Rough figures, taken from calculations and perturbed at random.

In this work, the solute-vacancy binding energy (positive if they attract) for vacancy-assisted diffusion of substitutional Ge on Pt sites in Pt at the approximate r²SCAN level is about 0.31 eV.
For a 2-fold supercell of the Σ5(210) grain boundary in copper with sulfur replacing the host atom at the small-volume site, the approximate r2SCAN (VASP, on a learned potential's structure, cutoff ev: 450, grain ang: 13.5, mesh ang: 32, relaxed ang: 9.5) segregation energy per defect is -1.02 eV.
As for Tl in place of Ge or Si at the interface of Si0.75Ge0.25 on Si(001) (1.69×10¹⁴ per cm²) (remark: the alloy is an ordered stand-in), the partition energy (inside Si0.75Ge0.25 less inside Si) with approximate HSE comes out at about -0.28 eV.
System: the AlN/GaN(0001) heterojunction with an interfacial P_N defect (2.85×10¹⁴ atoms/cm²); functional: approximate r²SCAN; energy relative to the main interface site (in place of N, in the second atomic layer of GaN): about 0.01 eV.
With approximate HSE, the transition level above valence band (+5/+3) for Al on Zr's site next to C on O's site in monoclinic ZrO2 (P21/c) (remark: the host may rearrange around Al_Zr–C_O(+5); Al_Zr–C_O(+5) may not be converged) is 2.5 eV.
The value we adopt for the approximate r²SCAN migration barrier (in all three dimensions) of Brᵢ migration in garnet Y₃Al₅O₁₂ (q = -1) (remark: In r2SCAN a form with the displaced host atom further from the guest, or the host further rearranged, lies up to 0.9 eV below the lowest compact form) is about 1.19 eV.
As for vacancy-assisted diffusion of substitutional As on C sites in diamond-cubic C (q = -1) (remark: r2SCAN's barrier changed by -0.77 eV from the smaller supercell to the larger, so it may not be converged in the cell's size), the top of the highest hop in which the guest moves with approximate r²SCAN comes out at about 8.19 eV.
Result for the In₀.₁₈₇₅Al₀.₀₆₂₅Ga₀.₇₅Sb–AlSb heterointerface, (001) orientation, at the in-plane lattice constant of GaSb, approximate HSE06+SOC level, electron barrier from the first layer into the second: about 0.7 eV.
